Estimates for ideal, clean interfaces

| Formula | Functional | Remark | Interfacial work of separation [J m-2] |
|---|---|---|---|
| film of cubic MgAu(111) on trigonal NiTe₂(0001) | estimated r²SCAN+rVV10 | - | 1 |
| film of hexagonal V₂AlC(0001) on cubic YZn(100) | estimated r²SCAN+rVV10 | - | 3.7 |
| film of fcc Pt(100) on rhombohedral KErS₂(10-14) | estimated r²SCAN+rVV10 | this method failed a lab check: work of separation | 1.7 |
| film of rhombohedral NaScO₂(10-14) on defect chalcopyrite ZnIn₂Te₄(100) | estimated r²SCAN+rVV10 | - | 0.2 |